Surrogate-model predictions

surrogate r2SCAN+rVV10 run on Co₂Al₉ (001) [P2₁/c] on MoP (101̄0) [P6̄m2] finished: separation work = 2.82 J/m2
surrogate r2SCAN+rVV10 run on Pm-3m HoTl(100) on Fm-3m LuS(100) finished: separation work = 2.04 J/m2
surrogate r2SCAN+rVV10 run on Pd (100) [Fm3̄m] on La₁₀Si₈O₃ (101̄0) [P6/mmm] finished: separation work = 3.85 J/m2
surrogate r2SCAN+rVV10 run on Y₂BiO₂ (101) [I4/mmm] on CaMoO₄ (001) [I4₁/a] (remark: this method failed a lab check: work of separation) finished: separation work = 1.08 J/m2